Machine-learning estimates, not calculations

compound & space group & case & functional & remark & result \\
\hline
2H-AlN & - & (C$_{Al}$–C$_{N}$) defect complex & surrogate HSE06 & shallow levels aren't counted & (+4/+1) transition level below the conduction band 4.81 eV \\
monoclinic ZrO$_{2}$ & P2$_{1}$/c, monoclinic & Si substituting for Zr complexed with an interstitial vanadium atom & ML-estimated HSE06 & - & binding energy of the complex (energy released on pairing) for neutral pair from neutral constituents 1.18 eV \\
zinc-blende CdTe & F-43m & Na on Cd's site next to Y on Cd's site & surrogate HSE06 & - & binding energy of the complex (energy released on pairing) for Na$_{Cd}$′ + Y$_{Cd}^{•}$ ⇌ (Na$_{Cd}$-Y$_{Cd}$)$^{×}$ 0.3 eV \\
sapphire (Al$_{2}$O$_{3}$) & - & (Li$_{Al}$–Ti$_{Al}$) defect complex & ML-predicted HSE06 & shallow levels aren't counted & (+2/+1) double donor level above the valence band 0.29 eV \\
bixbyite In$_{2}$O$_{3}$ & - & (S$_{O}$–Li$_{i}$) defect complex & surrogate HSE06 & - & binding energy of the complex (energy released on pairing) for S$_{O}^{••••}$ + Li$_{i}^{•}$ ⇌ (S$_{O}$-Li$_{i}$)$^{•••••}$ -1.05 eV \\
molybdenite (MoS$_{2}$) & P6$_{3}$/mmc, hexagonal & (Sn$_{Mo}$–Zr$_{Mo}$) defect complex & ML-predicted HSE06 & - & binding energy of the complex (energy released on pairing) for p-type limit, E$_{F}$ = E$_{v}$ 0.27 eV \\
cubic GaAs & - & (F$_{As}$–Co$_{i}$) defect complex & estimated HSE06 & - & binding energy of the complex (energy released on pairing) for neutral pair from neutral constituents 0.79 eV \\
wurtzite GaN & P63mc & Mg on Ga's site next to a vacancy of Ga & ML-estimated HSE06 & - & binding energy of the complex (energy released on pairing) for Mg$_{Ga}$′ + V$_{Ga}$′ ⇌ (Mg$_{Ga}$-V$_{Ga}$)′′ -0.31 eV \\